ordered Hf4.25Zr1.75AuN4 [Fmm2, no. 42] by ML-r2SCAN => lowest Drude plasma frequency 1.8 eV
Ca2Pt2CdAl [Ibam, no. 72] by ML-r2SCAN => lowest Drude plasma frequency 2.7 eV